Estimates, from a fitted model

Columns: ML-estimated Young's modulus [GPa]; ML-estimated enthalpy of formation ΔH_f [eV per atom]
intermetallic NiGaV: 181, -0.32
Dy2Rh3Cu9P7 (P-6): 158, -0.62
scandium phosphide (ScP2): 163, -1.0
zirconium gadolinium oxide (Zr0.9Gd0.1O1.926): 216, -3.8
neodymium digermanate: 148, -2.9
gallium vanadium silicide (Ga0.83V0.17Si): 156, -0.13
Ba0.9Eu0.1: 13.6, -0.05
intermetallic Fe0.8Pd0.2: 175, -0.02
YbP5O14: 78, -2.6
titanium aluminum gallium silicide (Ti2.56Al1.39Ga0.03Si0.02): 156, -0.34
NB2: 339, -0.68
Zn(HSe)2: 26.4, -0.38
lanthanum chromium magnesium oxide (LaCr0.64Mg0.36O3): 208, -3.2
ZrNi2Pd2: 194, -0.54
aluminum iron manganese boride (AlFe1.43Mn0.57B2): 272, -0.39
Cu2Ga0.1As0.9S3: 68, -0.25
Co0.8Pd0.2: 210, -0.01
intermetallic Fe0.98Ni0.02: 200, 0.01
MnSi2: 291, -0.28
strontium samarium iron oxide (SrSm2Fe2O7): 188, -2.9
Ti4.974Mn0.05Si2.528Al0.448: 228, -0.73
CeLi3Al4CoRh: 106, -0.47
lanthanum gallium phosphide (LaGa5P3): 104, -0.59
Si0.7Ge0.3O2: 87, -2.8
SiS0.08O1.92: 84, -3.1
manganese cobalt nickel nitride (Mn3Co0.94Ni0.06N0.74): 220, -0.25
titanium zirconium oxide (Ti0.6Zr0.4O2): 230, -3.5
YbHg3: 51, -0.44
Sm3LuZn3P2S14: 71, -1.4
Ca5P3O12.6Cl0.4H0.3: 104, -3.2
Mn3GeC2: 229, -0.10
intermetallic TaGa5Ir4: 208, -0.50